Surrogate-model predictions

Task: estimate the ML-predicted hybrid DFT (HSE06) result for As on Si's site next to Zn on Si's site in alpha-quartz SiO2 (P3221) (remark: shallow levels aren't counted).
Answer: transition level above valence band (-1/-3) 6.29 eV

Q: What does ML-estimated hybrid DFT (HSE06) give for a pair made of interstitial Cl and Mg on the Al site in corundum (Al2O3) (remark: shallow levels aren't counted)?
A: The transition level above valence band (0/-1) is 3.71 eV.

Q: What does ML-estimated hybrid DFT (HSE06) give for a pair made of Sn on the Hf site and N on the O site in monoclinic HfO2 (P21/c) (remark: shallow levels aren't counted)?
A: The transition level above valence band (+3/+2) is 1.4 eV.

Task: estimate the estimated hybrid DFT (HSE06) result for a pair made of Cd on the Zn site and Be on the In site in InGaZnO4 (P2/m) (alloy with ordered site occupancy) (remark: shallow levels aren't counted).
Answer: transition level above valence band (0/-1) 0.85 eV

Task: estimate the ML-predicted hybrid DFT (HSE06) result for a pair made of interstitial C and Mg on the B site in zinc-blende BN (remark: shallow levels aren't counted).
Answer: transition level above valence band (0/-1) 3.09 eV

Q: What does estimated hybrid DFT (HSE06) give for a pair made of interstitial Li and N on the O site in m-ZrO2 (remark: shallow levels aren't counted)?
A: The transition level above valence band (+5/+3) is 1.48 eV.

Task: estimate the estimated hybrid DFT (HSE06) result for a pair made of interstitial Li and La on the Sc site in C-type Sc2O3 (remark: shallow levels aren't counted).
Answer: transition level above valence band (+1/-1) 5.26 eV

Task: estimate the estimated hybrid DFT (HSE06) result for a pair made of a missing N atom and Ta on the Al site in wurtzite AlN (P63mc) (remark: shallow levels aren't counted).
Answer: transition level above valence band (-1/-2) 5.36 eV

Task: estimate the estimated hybrid DFT (HSE06) result for interstitial Cu next to interstitial Fe in C (Fd-3m) (remark: shallow levels aren't counted).
Answer: transition level above valence band (+1/0) 3.21 eV

Q: What does estimated hybrid DFT (HSE06) give for a pair made of Zn on a lattice site and Ba on a lattice site in diamond-cubic Ge (remark: shallow levels aren't counted)?
A: The transition level above valence band (+1/0) is 0.13 eV.

Q: What does ML-hybrid DFT (HSE06) give for F on As's site next to W on B's site in cubic BAs (F-43m) (remark: shallow levels aren't counted)?
A: The transition level above valence band (0/-1) is 1.46 eV.

Q: What does ML-estimated hybrid DFT (HSE06) give for a pair made of interstitial Mn and Bi on a lattice site in c-Si (remark: shallow levels aren't counted)?
A: The transition level above valence band (+2/+1) is 0.63 eV.

Q: What does ML-predicted hybrid DFT (HSE06) give for a pair made of interstitial Co and Ga on the Mg site in MgO (Fm-3m) (remark: shallow levels aren't counted)?
A: The transition level above valence band (+4/+3) is 0.59 eV.

Task: estimate the ML-hybrid DFT (HSE06) result for Mg on In's site next to Te on O's site in bixbyite In2O3 (Ia-3) (remark: shallow levels aren't counted).
Answer: transition level above valence band (+1/-1) 1.96 eV

Q: What does ML-hybrid DFT (HSE06) give for a pair made of a missing La atom and Ti on the La site in hexagonal La2O3 (P-3m1) (remark: shallow levels aren't counted)?
A: The transition level above valence band (+1/0) is 0.93 eV.

Q: What does ML-predicted hybrid DFT (HSE06) give for a pair made of interstitial C and Si on the Ga site in wurtzite GaN (remark: shallow levels aren't counted)?
A: The transition level above valence band (+1/0) is 2.32 eV.

Q: What does ML-estimated hybrid DFT (HSE06) give for a pair made of interstitial vanadium and I on the As site in zinc-blende GaAs (F-43m) (remark: shallow levels aren't counted)?
A: The transition level above valence band (+1/0) is 1.2 eV.

Task: estimate the ML-hybrid DFT (HSE06) result for a pair made of a missing O atom and La on the Zr site in zircon-type ZrSiO4 (remark: shallow levels aren't counted).
Answer: transition level above valence band (+1/-1) 3.76 eV

Q: What does estimated hybrid DFT (HSE06) give for a pair made of Y on the Ca site and Se on the F site in fluorite CaF2 (remark: shallow levels aren't counted)?
A: The transition level above valence band (+1/0) is 3.59 eV.

Q: What does estimated hybrid DFT (HSE06) give for a pair made of interstitial vanadium and a native C interstitial in 4H-SiC (P63mc) (remark: shallow levels aren't counted)?
A: The transition level above valence band (+1/0) is 2.11 eV.

Q: What does estimated hybrid DFT (HSE06) give for Sn on Si's site next to Ti on Si's site in beta-Si3N4 (P63/m) (remark: shallow levels aren't counted)?
A: The transition level above valence band (0/-1) is 3.57 eV.

Task: estimate the ML-predicted hybrid DFT (HSE06) result for a pair made of interstitial Cr and Mg on the Ti site in anatase (TiO2) (remark: shallow levels aren't counted).
Answer: transition level above valence band (+1/0) 2.47 eV

Q: What does ML-predicted hybrid DFT (HSE06) give for a pair made of Sn on the Ge site and Hf on the Ge site in α-quartz GeO2 (P3121) (remark: shallow levels aren't counted)?
A: The transition level above valence band (+1/0) is 0.44 eV.

Task: estimate the ML-estimated hybrid DFT (HSE06) result for a pair made of a missing Hf atom and Sr on the Zr site in ordered Hf0.5Zr0.5O2 (Pc) (alloy with ordered site occupancy) (remark: shallow levels aren't counted).
Answer: transition level above valence band (-2/-4) 2.09 eV

Q: What does ML-hybrid DFT (HSE06) give for Cd on Sr's site next to Sb on Sr's site in tetragonal SrTiO3 (I4/mcm) (remark: shallow levels aren't counted)?
A: The transition level above valence band (+3/+1) is 1.86 eV.

Task: estimate the ML-predicted hybrid DFT (HSE06) result for Hf on Sn's site next to P on O's site in α-SnO (P4/nmm) (remark: shallow levels aren't counted).
Answer: transition level above valence band (0/-1) 0.32 eV

Q: What does ML-predicted hybrid DFT (HSE06) give for a pair made of a missing In atom and Mn on the In site in CuAu-type In0.5Ga0.5As (alloy with ordered site occupancy) (remark: shallow levels aren't counted)?
A: The transition level above valence band (+1/0) is 0.08 eV.

Task: estimate the estimated hybrid DFT (HSE06) result for Zn on Ga's site next to interstitial Be in beta-Ga2O3 (C2/m) (remark: shallow levels aren't counted).
Answer: transition level above valence band (+2/+1) 0.16 eV

Task: estimate the surrogate hybrid DFT (HSE06) result for a pair made of Nb on the Zn site and Mg on the Zn site in zinc-blende ZnSe (F-43m) (remark: shallow levels aren't counted).
Answer: transition level above valence band (+1/0) 1.94 eV

Q: What does surrogate hybrid DFT (HSE06) give for a pair made of interstitial F and interstitial Cr in tungstenite (WS2) (P63/mmc) (remark: shallow levels aren't counted)?
A: The transition level above valence band (+1/0) is 1.02 eV.